At the ML-r²SCAN level, ZrNbSi₂ [Pmc2₁, #26] (remark: without LO-TO splitting) shows a highest zone-center phonon frequency of 435 cm-1.
According to ML-r²SCAN, La2Si2O7 [P3112] (remark: without LO-TO splitting) has a highest zone-center phonon frequency of 1017 cm-1.
According to ML-r²SCAN, BaCuAlP2 [Cmme] (remark: without LO-TO splitting) has a highest zone-center phonon frequency of 421 cm-1.
According to ML-r²SCAN, Si3Sn7O20 [Cmmm] (remark: without LO-TO splitting) has a highest zone-center phonon frequency of 897 cm-1.
According to ML-r²SCAN, Ta₄Ba₂O [Cmmm, #65] (remark: without LO-TO splitting) has a highest zone-center phonon frequency of 389 cm-1.
At the ML-r2SCAN+rVV10 level, ZnS2O6·6H2O [P-1] (remark: without LO-TO splitting) shows a highest zone-center phonon frequency of 3661 cm-1.
At the ML-r²SCAN level, CaDy₂O₄ [P6₃/mmc, #194] (remark: without LO-TO splitting) shows a highest zone-center phonon frequency of 631 cm-1.
According to ML-r²SCAN, Na₄Ga₂GeSb₂Te₉ [C2/c, #15] (remark: without LO-TO splitting) has a highest zone-center phonon frequency of 215 cm-1.